# Values estimated by a neural network for real and hypothetical materials (not first-principles results)

SrHfO3 (Pnma, No. 62), (100) slab
functional: an ML model of the study of adsorption in HSE06 (starting from r²SCAN's structures)
adsorption energy of H by HSE06: 0.9 eV

ZrVGe (I4/mmm), V and Zr on each other's sites, charge: 0
functional: ML-DFT-r2SCAN
energy to exchange two nearby atoms: 2.0 eV

Mn6V5Ga4Co4Mo (P1, No. 1)
functional: ML-DFT-r2SCAN
bulk modulus: 132 GPa

Mo (Im-3m), dilute Sn solute
functional: ML-DFT-r2SCAN
heat of solution from its element: 0.6 eV

CaCu5-type ThIr5(10-10) on top of hexagonal sodium arsenide (0001)
functional: ML-r²SCAN+rVV10 with HSE06 band edges
remark: this method failed a lab check
electron barrier: -0.1 eV

1L-WSi2N4 contacted by nickel disilicide (110)
functional: ML-r²SCAN+rVV10 with HSE06 band edges
remark: this method failed a lab check
electron barrier: 1.6 eV

C6H4ClNO3 (P2_1/c, No. 14)
functional: ML-r²SCAN+rVV10
mean electron mass: 6 electron masses

Zn5Cd10In6Te24 (C2, No. 5)
functional: ML-r²SCAN+rVV10
mean electron mass: 0.12 electron masses

N-terminated diamond(111)/ZrCu5 interface
functional: ML-r²SCAN with HSE06 band edges
remark: this method failed a lab check
electron barrier: 1.1 eV

baghdadite (Ca3ZrSi2O9), Sb atom occupying a Ca lattice site
functional: ML-DFT-HSE06
remark: further charges may be stable
transition level above valence band (0/-1): 4.3 eV

SnSe2 (Ibam), (110) surface, from the bulk band edges
functional: ML-r²SCAN+rVV10
ionization potential: 6.1 eV

CaHf2O5 (P2_1/c, No. 14), T = 300 K
functional: ML-r²SCAN+U
isotopically pure lattice thermal conductivity: 3.1 W/(m K)